Surrogate-model predictions for possibly hypothetical materials:

When Cu2ScBS4 (I-4, No. 82) is calculated with ML-r2SCAN meta-GGA, the hole effective mass is 2.4 m₀. When KCaGeCl5 (C2/c, No. 15) is calculated with ML-r2SCAN+rVV10, the hole effective mass is 1.8 m₀. When Pb5Sb3O12F (P6_3/m, No. 176) is calculated with ML-r2SCAN meta-GGA, the hole effective mass is 2.9 m₀. We ran ML-r2SCAN meta-GGA on Ba2LaPaO6 (P21/c) and found that its hole effective mass is 2.2 m₀. When Li7Zr2O9 (Cm, No. 8) is calculated with ML-r2SCAN+rVV10, the hole effective mass is 4 m₀. We ran ML-r2SCAN+rVV10 on Ba2NAt (R-3m, No. 166) and found that its hole effective mass is 1.9 m₀. When CaLa(O2)2F (Cm, No. 8) is calculated with ML-r2SCAN meta-GGA, the hole effective mass is 3 m₀. We ran ML-r2SCAN+rVV10 on C8H6CaO5 (P2_1/c, No. 14) and found that its hole effective mass is 9 m₀. We ran ML-r2SCAN+rVV10 on Na3Li6Ta3Ga2Se16 (Amm2, No. 38) and found that its hole effective mass is 2.0 m₀. We ran ML-r2SCAN+U on Sr2CoSnO6 (C2/m, No. 12) and found that its hole effective mass is 2.0 m₀. We ran ML-r2SCAN+rVV10 on Cs2Na2ThSe4 (C2/m) and found that its hole effective mass is 2.0 m₀. When AgGa(SO4)2 (C2/m, No. 12) is calculated with ML-r2SCAN meta-GGA, the hole effective mass is 6 m₀. We ran ML-r2SCAN meta-GGA on Zr4ON3F5 (P2_1/c, No. 14) and found that its hole effective mass is 1.4 m₀. We ran ML-r2SCAN+U on KCr(SO4)2 (P2_1, No. 4) and found that its hole effective mass is 13 m₀. We ran ML-r2SCAN+rVV10 on PdS6Br2 (P-1, No. 2) and found that its hole effective mass is 1.7 m₀. When Ca23AgHf4O32 (Fmm2, No. 42) is calculated with ML-r2SCAN meta-GGA, the hole effective mass is 8 m₀. We ran ML-r2SCAN+rVV10 on Tl2Mg(CO3)2 (R-3, No. 148) and found that its hole effective mass is 2.6 m₀. When MgGe(BiO3)2 (R-3) is calculated with ML-r2SCAN+U, the hole effective mass is 2.1 m₀. We ran ML-r2SCAN meta-GGA on K6SeO6 (R-3, No. 148) and found that its hole effective mass is 15 m₀. When C2H9Pb5O7 (P-1) is calculated with ML-r2SCAN+rVV10, the hole effective mass is 2.1 m₀. We ran ML-r2SCAN meta-GGA on Ti2(PO4)2(SeO4) (Cc, No. 9) and found that its hole effective mass is 5 m₀. We ran ML-r2SCAN+rVV10 on NaAuCl6 (C2/m, No. 12) and found that its hole effective mass is 2.7 m₀. We ran ML-r2SCAN meta-GGA on Ga2GeO5 (P6/m) and found that its hole effective mass is 6 m₀. When BiCrSbO6 (P4_2nm, No. 102) is calculated with ML-r2SCAN+U, the hole effective mass is 2.8 m₀. We ran ML-r2SCAN+rVV10 on Sn(O2)2 (I4_1/amd, No. 141) and found that its hole effective mass is 4 m₀. When Ni4Fe3O10 (P-1, No. 2) is calculated with ML-r2SCAN+U, the hole effective mass is 3.2 m₀. We ran ML-r2SCAN+rVV10 on Se15H12BrNO (P2_1, No. 4) and found that its hole effective mass is 5 m₀. When MgAs2Te4 (R-3m, No. 166) is calculated with ML-r2SCAN+rVV10, the hole effective mass is 0.5 m₀. We ran ML-r2SCAN meta-GGA on Ti2Ge3O10 (Cmm2, No. 35) and found that its hole effective mass is 1.8 m₀. When Ni3Ge3V2O12 (C2/m, No. 12) is calculated with ML-r2SCAN+U+rVV10, the hole effective mass is 14 m₀. We ran ML-r2SCAN+rVV10 on Cs2CuCl4 (P4/mmm, No. 123) and found that its hole effective mass is 5 m₀. We ran ML-HSE06 with spin-orbit coupling where it matters, averaged at 300 K, over all directions on NaPrSnSe3 (Imm2) and found that its average effective mass of holes with the HSE06 hybrid functional is 0.3 m₀.